Approximate values from a learned model (not calculations):

We ran ML-r2SCAN on tetragonal P<sub>5</sub>Rh<sub>4</sub>Pt (space group P4/mmm) and found that its λ × ρ<sub>0</sub> is 15.9 ×10⁻¹⁶ Ω m².
We ran ML-r2SCAN on koutekite (Cu<sub>5</sub>As<sub>2</sub>) and found that its unscreened Drude plasma energy is 4.79 eV.
We ran ML-r2SCAN on monoclinic LaGaSn (space group C2/m) (remark: probably metallic, and in good metals electrons carry most of the heat) and found that its theoretical minimum κ<sub>L</sub> is 0.543 W/m-K.
We ran ML-r2SCAN on monoclinic Ba<sub>2</sub>Mg<sub>2</sub>Zn<sub>4</sub>P<sub>2</sub>O<sub>5</sub> (space group P2<sub>1</sub>) and found that its hole polaron effective mass is 1.72 m0.
When tetragonal Y<sub>4</sub>Ru<sub>3</sub>Au (space group P4/mmm) is calculated with ML-r2SCAN, the −ε<sub>1</sub>/ε<sub>2</sub> at 633 nm is 0.31.
When C5H9N4PS (space group Pna21) is calculated with ML-r2SCAN+rVV10 shifted to the HSE06 gap, the long-wavelength refractive index is 1.77.
When tetragonal Ag<sub>2</sub>MnCl<sub>4</sub> (space group P-42c) is calculated with ML-r2SCAN0, the estimated minimum direct energy gap is 4.75 eV.
We ran ML-r2SCAN on rhombohedral OsRh<sub>3</sub>Co<sub>2</sub>Si<sub>2</sub> (space group R3m) and found that its absolute value of the spin polarization at E<sub>F</sub> is 18.7 %.